{"compound": "Sc3Ge2", "space_group": "R-3", "method": "ML-DFT-r2SCAN", "interband contribution to ε_2 at 1.5 eV": 21}
{"compound": "tetragonal In5PtGa", "space_group": "P4/mmm, no. 123", "method": "ML-DFT-r2SCAN", "interband contribution to ε_2 at 1.5 eV": 39}
{"compound": "orthorhombic AlIrBa3", "space_group": "Pmmn, no. 59", "method": "ML-DFT-r2SCAN", "interband contribution to ε_2 at 1.5 eV": 15}
{"compound": "tetragonal SnInZn2Rh4", "space_group": "P4/mmm, no. 123", "method": "ML-DFT-r2SCAN", "interband contribution to ε_2 at 1.5 eV": 23}
{"compound": "CaSc2Ce2O", "space_group": "P4/mmm", "method": "ML-r2SCAN+rVV10", "interband contribution to ε_2 at 1.5 eV": 21}
{"compound": "rhombohedral GaV2N", "space_group": "R3m, no. 160", "method": "ML-DFT-r2SCAN", "interband contribution to ε_2 at 1.5 eV": 24}
{"compound": "monoclinic V7Ta2Ge3", "space_group": "Cc, no. 9", "method": "ML-DFT-r2SCAN", "interband contribution to ε_2 at 1.5 eV": 33}
{"compound": "tetragonal Sr2AsIr4Sn3", "space_group": "P-4m2, no. 115", "method": "ML-DFT-r2SCAN", "interband contribution to ε_2 at 1.5 eV": 23}
{"compound": "tetragonal Pt4PdMg2Sb3", "space_group": "P-4m2, no. 115", "method": "ML-DFT-r2SCAN", "interband contribution to ε_2 at 1.5 eV": 19}
{"compound": "tetragonal Fe4RuAg5", "space_group": "P4/mmm, no. 123", "method": "ML-DFT-r2SCAN", "interband contribution to ε_2 at 1.5 eV": 26}
{"compound": "RhAgIn2", "space_group": "P4/mmm", "method": "ML-DFT-r2SCAN", "interband contribution to ε_2 at 1.5 eV": 14}
{"compound": "Ca3URh2", "space_group": "Pmc21", "method": "ML-DFT-r2SCAN", "interband contribution to ε_2 at 1.5 eV": 23}
{"compound": "hexagonal V3Te2PtZn3", "space_group": "P-62m, no. 189", "method": "ML-DFT-r2SCAN", "interband contribution to ε_2 at 1.5 eV": 17}
{"compound": "Sc2PtAu", "space_group": "P4/mmm", "method": "ML-DFT-r2SCAN", "interband contribution to ε_2 at 1.5 eV": 5.4}
{"compound": "Ru7GeSb2", "space_group": "I4/mmm", "method": "ML-DFT-r2SCAN", "interband contribution to ε_2 at 1.5 eV": 41}
{"compound": "hexagonal FeGe4Te8As3", "space_group": "P6_3/mmc, no. 194", "method": "ML-DFT-r2SCAN", "interband contribution to ε_2 at 1.5 eV": 42}
{"compound": "Y3AsFe2", "space_group": "P4/mmm", "method": "ML-DFT-r2SCAN", "interband contribution to ε_2 at 1.5 eV": 19}
{"compound": "ZrPt4Zn3", "space_group": "Pmma", "method": "ML-DFT-r2SCAN", "interband contribution to ε_2 at 1.5 eV": 28}
{"compound": "rhombohedral CuBiAu2", "space_group": "R-3m, no. 166", "method": "ML-r2SCAN+rVV10", "interband contribution to ε_2 at 1.5 eV": 30}
{"compound": "hexagonal B5Au3Pt", "space_group": "P6_3/mcm, no. 193", "method": "ML-DFT-r2SCAN", "interband contribution to ε_2 at 1.5 eV": 21}
{"compound": "trigonal Hf2ScC2", "space_group": "P-3m1, no. 164", "method": "ML-DFT-r2SCAN", "interband contribution to ε_2 at 1.5 eV": 12}
{"compound": "monoclinic Nb2Zn3Te8Au3", "space_group": "C2/m, no. 12", "method": "ML-r2SCAN+rVV10", "interband contribution to ε_2 at 1.5 eV": 8}
{"compound": "orthorhombic ZnHfB4", "space_group": "Pbam, no. 55", "method": "ML-DFT-r2SCAN", "interband contribution to ε_2 at 1.5 eV": 20}
{"compound": "Ru2HfIn", "space_group": "P4/mmm", "method": "ML-DFT-r2SCAN", "interband contribution to ε_2 at 1.5 eV": 11}